film of pyroxene-type BiGaO3 (100) on tetragonal FeGa3 (001)
functional: ML-r2SCAN+rVV10 with HSE06 band edges
valence offset (film less substrate): -2.03 eV

LiInTeS [I212121]
functional: ML-r2SCAN+rVV10
predicted band gap: 2.04 eV

Ba4Sb2Se [I-42d], Se–Ba antisite pair, charge: 0
functional: ML-DFT (r2SCAN)
energy to exchange two nearby atoms: 5.74 eV

Ag5Cl2PSe4 [Amm2]
functional: ML-r2SCAN+D4
predicted band gap: 1.07 eV

AuGa2 on GaP(001)
functional: ML-DFT (r2SCAN)
interface energy: 0.86 J/m²

AgBaLaO3 [P21/m]
functional: ML-DFT (r2SCAN)
electron effective mass: 0.97 m_e

Mn2PtAl [I-4m2]
functional: ML-DFT (r2SCAN)
predicted band gap: 0.00 eV

a-Al0.95Lu0.05O0.6N0.6
functional: ML-r2SCAN+rVV10
remark: a learned potential made the glass
density: 3.51 g/cm³

AlGaSe6Zn3 [R3], point defect Hg_Zn
functional: ML-DD-RSH-CAM
remark: further charges may be stable
transition level above valence band (+1/0): 0.33 eV

Er2SbSe [Pmmn], (010) surface
functional: ML-DFT (r2SCAN)
surface energy: 0.59 J/m2

In2SbAs [P-4m2], As migration by the interstitial mechanism, path: the easiest
functional: ML-HSE06 on a learned potential's paths
migration barrier: 0.70 eV

GaAsSb (Sb fraction 0.4375)/In0.1875Al0.0625Ga0.75As heterojunction grown on GaAs(001)
functional: ML-HSE06 + spin-orbit coupling
remark: this method failed a lab check
hole barrier from the first layer into the second: 0.55 eV